Surrogate-model predictions for materials that may not exist.

* Nb₆C₅/InP(100): ML-r2SCAN interfacial energy σ 0.82 J/m²
* orthorhombic BiPt₂ [#62]: ML-r2SCAN, from the Fermi surface average Drude plasma frequency 3.86 eV
* orthorhombic HfMgBe₂Tl₂O₆ [#44]: ML-r2SCAN average lattice thermal conductivity κ_L at 300 K without isotope scattering (Boltzmann transport equation, r2SCAN) 1.84 W/m-K
* HfIn4C4 [P-3m1]: ML-r2SCAN shear elastic modulus 66 GPa